Surrogate-model predictions

Q: What does ML-HSE06 give for Li at an interstitial site paired with a single H interstitial at nearest-neighbour distance in β-Ga2O3 (remark: shallow levels aren't counted)?
A: The +2/0 level, VBM-referenced is 4.06 eV.

Q: What does estimated HSE06 give for Br on interstitial sites [+3] in HfO2 (monoclinic)?
A: The energy barrier for diffusion (excluding formation) is 2.5 eV.

Task: estimate the estimated HSE06 result for a complex of Y on the Ge sublattice and the Nb-on-Ge substitution at nearest-neighbour separation in hexagonal GeO2 (remark: shallow levels aren't counted).
Answer: +1/0 thermodynamic level (from VBM) 1.31 eV

Task: estimate the ML-predicted HSE06 result for an extra, interstitial Li atom beside interstitial Cl in silicon (remark: shallow levels aren't counted).
Answer: ε(+2/+1) − E_V 0.67 eV

Q: What does surrogate HSE06 give for substitutional Ca on the Hf sublattice paired with Sr in place of one Hf atom in Hf0.5Zr0.5O2 in hafnia's polar orthorhombic form, with Hf and Zr in alternate (001) planes (remark: shallow levels aren't counted)?
A: The depth of the +1/0 level below the CBM is 4.9 eV.

Q: What does surrogate HSE06 give for a substitutional vanadium impurity paired with interstitial Cu in carbon (C) (space group Fd-3m, No. 227)?
A: The E_bind (energy cost of separating the pair) for neutral pair from neutral constituents is 2.35 eV.

Task: estimate the estimated HSE06 result for niobium on the zirconium site paired with titanium on the zirconium site in monoclinic ZrO2 (remark: shallow levels aren't counted).
Answer: E(+1/0) − E_VBM 3.52 eV

Task: estimate the surrogate HSE06 result for the Cu_i defect as a nearest neighbour of substitutional Mg on the Si site in α-quartz SiO2 (remark: shallow levels aren't counted).
Answer: transition level above valence band (-1/-3) 7.49 eV

Q: What does surrogate HSE06 give for La substituting for Ga directly beside the V_In defect in crystalline InGaZnO4, with Ga and Zn ordered in rows (remark: shallow levels aren't counted)?
A: The -2/-3 thermodynamic level (from VBM) is 1.68 eV.

Q: What does ML-estimated HSE06 give for a complex of a carbon atom occupying an aluminum site and silicon substituting for aluminum in wurtzite AlN (remark: shallow levels aren't counted)?
A: The +1/0 charge-state transition energy above the VBM is 3.56 eV.

Q: What does estimated HSE06 give for a single F interstitial and the Ga-on-La substitution on neighbouring sites in rhombohedral LaAlO3?
A: The complex binding energy for total charge 0 is 0.7 eV.

Q: What does ML-predicted HSE06 give for a complex of the Ba-on-Ga substitution and Hf substituting for Ga at nearest-neighbour separation in wurtzite GaN?
A: The energy gain upon Ba_Ga(+1) + Hf_Ga(+1) → Ba_Ga–Hf_Ga(+2) is -0.11 eV.

Task: estimate the ML-estimated HSE06 result for a complex of substitutional Y on the Be sublattice and an O vacancy in wurtzite BeO (remark: shallow levels aren't counted).
Answer: energy of the +1/0 transition above the valence band top 6.46 eV

Q: What does ML-HSE06 give for one Hf atom in place of a host Cu atom immediately neighbouring the Zn-on-Cu substitution in cuprite Cu2O?
A: The binding energy for E_F pinned at the conduction band's bottom is 0.48 eV.

Q: What does ML-estimated r2SCAN give for substitutional Ti on the Si sublattice diffusing with a Si vacancy carrying total charge 0 in 4H-SiC?
A: The rate-limiting migration barrier is 5.02 eV.

Q: What does surrogate HSE06 give for a single Li atom replacing In paired with the Be_In substitutional defect at nearest-neighbour distance in zinc-blende InP?
A: The Fermi-level-dependent binding energy at the conduction band's bottom is -0.59 eV.

Task: estimate the surrogate r2SCAN result for vacancy-mediated silver diffusion in TaC (space group Fm-3m) (rock-salt, on Ta's site, paired with a vacancy of Ta).
Answer: energy barrier for diffusion (excluding formation) 4.42 eV

Q: What does ML-estimated r2SCAN give for C_Te–V_Te pair carrying total charge +2 in CdTe (zinc-blende)?
A: The kinetic barrier to long-range diffusion is 1.41 eV.

Task: estimate the ML-predicted HSE06 result for the first-neighbour pair formed by substitutional Sc on the Ti site and F at an interstitial site in anatase TiO2 (remark: shallow levels aren't counted).
Answer: transition level above valence band (+1/0) 0.7 eV

Q: What does surrogate HSE06 give for the Al_Sc-Ga_Sc pair in bixbyite Sc2O3 (remark: shallow levels aren't counted)?
A: The (0/-2) level measured from the valence band maximum is 5.2 eV.

Q: What does surrogate HSE06 give for Sb at a Zn site beside an I_O substitution in wurtzite ZnO?
A: The binding energy (positive if they attract) (I_O(+1) + Sb_Zn(+3) → I_O–Sb_Zn(+4)) is -1.63 eV.

Q: What does ML-DFT-HSE06 give for substitutional Hf on the Al site paired with interstitial vanadium in sapphire (Al2O3) (remark: shallow levels aren't counted)?
A: The ε(4+/3+) − Ev is 1.74 eV.

Q: What does ML-HSE06 give for the Li_i defect in the first coordination shell of a single S atom replacing O in rutile SnO2?
A: The binding energy (positive if they attract) (Fermi level at the valence band's top) is -1.46 eV.

Q: What does surrogate HSE06 give for a complex of interstitial F and an extra, interstitial N atom in 2H-MoS2 (remark: shallow levels aren't counted)?
A: The -1/-2 thermodynamic level (from VBM) is 1.34 eV.